Output of a DFT surrogate.

Q: What does ML-r2SCAN give for CsInBi2Sb2 [Pnma] (at a temperature of 300 K)?
A: The κL (isotopically pure) is 0.9 W m⁻¹ K⁻¹.

Q: What does ML-r2SCAN give for Ca2YSbO6 [R-3] (at a temperature of 300 K)?
A: The κL (isotopically pure) is 4 W m⁻¹ K⁻¹.

Q: What does ML-r2SCAN+rVV10 give for Cd3Te2O [Cc]?
A: The r2SCAN-BTE orientationally averaged lattice thermal conductivity at 300 K in the isotopically pure limit is 1.7 W m⁻¹ K⁻¹.

Q: What does ML-r2SCAN give for KNb3CdF9 [P-1]?
A: The r2SCAN-BTE orientationally averaged lattice thermal conductivity at 300 K in the isotopically pure limit is 1.4 W m⁻¹ K⁻¹.

Q: What does ML-r2SCAN+rVV10 give for BeZn2P2 [P-3m1]?
A: The r2SCAN-BTE orientationally averaged lattice thermal conductivity at 300 K in the isotopically pure limit is 4 W m⁻¹ K⁻¹.

Task: estimate the ML-r2SCAN+rVV10 result for Mg2InNS2 [Imm2] (temperature: 300).
Answer: r2SCAN-BTE orientationally averaged lattice thermal conductivity at 300 K in the isotopically pure limit 19 W m⁻¹ K⁻¹

Task: estimate the ML-r2SCAN+rVV10 result for Mg4SbNS [P-4b2] (at a temperature of 300 K).
Answer: κL (isotopically pure) 5 W m⁻¹ K⁻¹

Q: What does ML-r2SCAN+rVV10 give for LiCd2AuS4 [P1] (at 300 K)?
A: The κL (isotopically pure) is 3.0 W m⁻¹ K⁻¹.

Task: estimate the ML-r2SCAN result for CaZn2As2 [P-3m1].
Answer: r2SCAN-BTE orientationally averaged lattice thermal conductivity at 300 K in the isotopically pure limit 5 W m⁻¹ K⁻¹

Task: estimate the ML-r2SCAN result for TlInS2 [P63/mmc] (at a temperature of 300 K).
Answer: κL (isotopically pure) 1.3 W m⁻¹ K⁻¹

Q: What does ML-r2SCAN+U give for K3Mg2MnF9 [P-3m1] (at a temperature of 300 K)?
A: The κL (isotopically pure) is 2.7 W m⁻¹ K⁻¹.

Q: What does ML-r2SCAN give for MgScO(AsO4) [P212121] (at a temperature of 300 K)?
A: The κL (isotopically pure) is 2.8 W m⁻¹ K⁻¹.